Surrogate-model predictions

N_O–Ca_Sc in cubic scandium oxide was studied in ML-estimated hybrid DFT (HSE06) (remark: shallow levels aren't counted), where its (+3/+1) charge transition level above the VBM equals 1.62 eV.